Estimates for ideal, clean interfaces

ML-r2SCAN+rVV10 predicts that Pnma HfSi(110) on P63/mmc Tm(0001) has a work of separation W_sep of 2.88 J m⁻².
ML-r2SCAN+rVV10 gives Sb(0001) on a Ti2N(101) substrate (remark: this method has passed no lab check, and failed one on pairs that react) a work of separation W_sep of 1.97 J m⁻².
ML-r2SCAN+rVV10 predicts that Ni(111)/YbPd(111) has a work of separation W_sep of 3.15 J m⁻².